ML-r2SCAN+rVV10 gives PbLa₂Se₄ [I4̄2d] (for T = 300 K) an isotopically pure κph of 0.89 W m⁻¹ K⁻¹. ML-r²SCAN gives LaSb₇O₁₉ [P1] a r2SCAN-BTE orientationally averaged lattice thermal conductivity at 300 K in the isotopically pure limit of 7.7 W m⁻¹ K⁻¹. ML-r²SCAN gives Cs3Ag2Bi3Sb2O10 [P-3m1] (at 300 K) an isotopically pure κph of 0.95 W m⁻¹ K⁻¹. ML-r2SCAN+U predicts that Ca2NiRhO6 [P21] (at 300 K) has an isotopically pure κph of 4.6 W m⁻¹ K⁻¹. ML-r²SCAN predicts that GaPF₆ [R3̄] (for T = 300 K) has an isotopically pure κph of 0.86 W m⁻¹ K⁻¹. ML-r2SCAN+rVV10 gives silver gallium sulfide [I4̄2d] a r2SCAN-BTE orientationally averaged lattice thermal conductivity at 300 K in the isotopically pure limit of 0.93 W m⁻¹ K⁻¹. ML-r²SCAN predicts that Zn₄B₆O₁₂S [I4̄3m] has a r2SCAN-BTE orientationally averaged lattice thermal conductivity at 300 K in the isotopically pure limit of 24.6 W m⁻¹ K⁻¹. ML-r²SCAN gives Ti₄V₂O₁₃ [C2/c] (for T = 300 K) an isotopically pure κph of 2.90 W m⁻¹ K⁻¹. ML-r²SCAN gives inverse spinel magnesium gallate [P4₁22] a r2SCAN-BTE orientationally averaged lattice thermal conductivity at 300 K in the isotopically pure limit of 28.5 W m⁻¹ K⁻¹. ML-r2SCAN+rVV10 gives LuFeBiTe₆W₃ [R3m] (for T = 300 K) an isotopically pure κph of 2.38 W m⁻¹ K⁻¹. ML-r2SCAN+rVV10 predicts that ZnAlAsS [R3m] has a r2SCAN-BTE orientationally averaged lattice thermal conductivity at 300 K in the isotopically pure limit of 19.0 W m⁻¹ K⁻¹. ML-r²SCAN gives CaLa₁₁In₃SnO₂₄ [P1] a r2SCAN-BTE orientationally averaged lattice thermal conductivity at 300 K in the isotopically pure limit of 3.7 W m⁻¹ K⁻¹. ML-r2SCAN+rVV10 predicts that Na₂Li₃Er₅Cl₂₀ [Pbcn] (for T = 300 K) has an isotopically pure κph of 0.59 W m⁻¹ K⁻¹. ML-r²SCAN gives Rb₃BiPa₂O₉ [P3̄m1] (for T = 300 K) an isotopically pure κph of 4.4 W m⁻¹ K⁻¹. ML-r2SCAN+rVV10 predicts that Na₅InTe₄ [Pbca] (temperature: 300) has a r2SCAN-BTE orientationally averaged lattice thermal conductivity at 300 K in the isotopically pure limit of 0.43 W m⁻¹ K⁻¹. ML-r²SCAN predicts that Rb₆Ti₆Mn₂Cd₂O₂₁ [P1̄] has a r2SCAN-BTE orientationally averaged lattice thermal conductivity at 300 K in the isotopically pure limit of 2.17 W m⁻¹ K⁻¹. ML-r²SCAN predicts that strontium zinc oxide [P1] has a r2SCAN-BTE orientationally averaged lattice thermal conductivity at 300 K in the isotopically pure limit of 2.24 W m⁻¹ K⁻¹. ML-r2SCAN+rVV10 predicts that Cs₂VIBr₅ [I4mm] (for T = 300 K) has an isotopically pure κph of 0.47 W m⁻¹ K⁻¹. ML-r2SCAN+U predicts that K2Pb3V2O8(CO3) [C2/m] (at 300 K) has an isotopically pure κph of 0.76 W m⁻¹ K⁻¹. ML-r²SCAN predicts that MgBe4ZnN4 [P21/m] (at 300 K) has an isotopically pure κph of 8.8 W m⁻¹ K⁻¹. ML-r²SCAN predicts that Ba3ZnTa2O9 [C222] has a r2SCAN-BTE orientationally averaged lattice thermal conductivity at 300 K in the isotopically pure limit of 3.16 W m⁻¹ K⁻¹. ML-r²SCAN predicts that MgTi₃O₄N₂ [P1] (temperature: 300) has a r2SCAN-BTE orientationally averaged lattice thermal conductivity at 300 K in the isotopically pure limit of 8.8 W m⁻¹ K⁻¹. ML-r²SCAN predicts that RbTbZnTe₃ [P4̄2₁c] (for T = 300 K) has an isotopically pure κph of 1.04 W m⁻¹ K⁻¹. ML-r²SCAN predicts that SrGa₂TiO₆ [C2/c] (temperature: 300) has a r2SCAN-BTE orientationally averaged lattice thermal conductivity at 300 K in the isotopically pure limit of 3.4 W m⁻¹ K⁻¹.